Provenance: each value below was estimated by a machine-learned model emulating the named method, and none was calculated or measured. Some random noise has been added.

[estimated HSE06] The association energy (energy released on pairing, with all species neutral) for interstitial Au taken up by an empty Cu lattice site in Cu2O (Pn-3m) is 2.38 eV.
Going by estimated r2SCAN, the interfacial dopant segregation energy for Mg substituting for Si at the interface of amorphous Hf0.9Si0.1O1.45N0.36 on SiGe(001) (remark: an idealized interface; a learned potential made the glass) should be about -0.3 eV.
For the interfacial segregation energy for the Se-on-Si substitution at the junction of W5Si3 and Si(111) (remark: an idealized interface), the estimated r2SCAN value is -1.7 eV.
Based on estimated HSE06, the binding energy (energy released when two neutral defects form a neutral pair) for the W monovacancy with the Ru_W substitutional defect as its nearest neighbour in bulk 2H-WSe2 is estimated at 0.3 eV.
Applied to an interface between amorphous Tb2O3 and Si(001) containing interstitial Zr (remark: an idealized interface; a learned potential made the glass), estimated r2SCAN gives the segregation energy (energy change on moving the dopant from inside the semiconductor to its most stable interface site) as -2.6 eV.
Property: binding energy (neutral pair relative to its separate neutral parts, positive if bound); system: a pair of adjacent defects in monoclinic HfO2 comprising one H atom in an interstitial position and a single N interstitial; estimated HSE06 value: 4.1 eV.
